Machine-learning estimates, not calculations

Crystal; Space group; Case; Theory; Remark; Result
silicon; -; Pd_Si-Te_Si complex; estimated HSE06; shallow levels aren't counted; +1/0 charge-state transition energy above the VBM 0.69 eV
diamond; -; nearest-neighbor pair of a Cu interstitial and Sb on the C site; ML-estimated HSE06; shallow levels aren't counted; transition level for +2/+1 relative to the VBM 2.16 eV
monoclinic ZrO2; -; substitutional Hf on the Zr sublattice next to a Na_Zr substitution; ML-HSE06; shallow levels aren't counted; transition level for +1/-1 relative to the VBM 0.71 eV
alpha-quartz GeO2; P3121; Hf on Ge's site next to S on O's site; estimated HSE06; shallow levels aren't counted; E(+2/+1) − E_VBM 1.66 eV